Machine-learned estimates follow: all values approximate what the named method would give, and none is a calculation or measurement. Some random noise has been added.

ML-HSE06 capture energy (drop in energy on adding one neutral interstitial to the neutral cluster) for silicon containing the Zn interstitial attached to the GeV complex: about 5.4 eV.
Method: ML-HSE06; property: interstitial-to-cluster binding energy; structure: B at an interstitial site attached to a monovacancy with two Mg substituted in its first shell in Ge (remark: all defects neutral); value: about 2.8 eV.
The pair binding energy (energy of the isolated neutral defects minus that of the neutral pair) obtained with ML-HSE06 for one Ta atom in an interstitial position adjacent to Be on the Ge sublattice in Ge is 1.9 eV.
Property: pairing energy (isolated neutral defects minus neutral pair, positive if bound); system: Cl substituting for Si with the W_i defect as its nearest neighbour in silicon; ML-HSE06 value: 2.1 eV.
The short answer is that the ML-HSE06 pair stabilization energy (energy saved by combining two neutral defects into a neutral complex) for the 1NN complex of a single W atom replacing Ge with interstitial Cr in SiGe, ordered as zinc blende (the real alloy is random) is 2.0 eV.
